Estimates, from a fitted model

Near room temperature, the ML-estimated thermal conductivity of HgZn2P2 is 4.16 W m⁻¹ K⁻¹.
Near room temperature, the ML-estimated thermal conductivity of Tc2Tm is 12.8 W m⁻¹ K⁻¹.
Near room temperature, the ML-estimated thermal conductivity of VAl2CeSb5 is 1.46 W m⁻¹ K⁻¹.
Near room temperature, the ML-estimated thermal conductivity of Al3Ir is 24.6 W m⁻¹ K⁻¹.
Near room temperature, the ML-estimated thermal conductivity of NaSr3Mn3B3O9F4 is 1.35 W m⁻¹ K⁻¹.
Near room temperature, the ML-estimated thermal conductivity of CoCs3H6 is 1.23 W m⁻¹ K⁻¹.
Near room temperature, the ML-estimated thermal conductivity of Ag2LiI3 is 0.186 W m⁻¹ K⁻¹.
Near room temperature, the ML-estimated thermal conductivity of Ca2K2SiOsO7 is 1.31 W m⁻¹ K⁻¹.